Estimated by a model fitted to DFT

| crystal | symmetry | system | functional | migration barrier [eV] |
|---|---|---|---|---|
| monoclinic hafnia | P21/c | Sr_{i} migration, +2 charge state | surrogate HSE06 | 2.35 |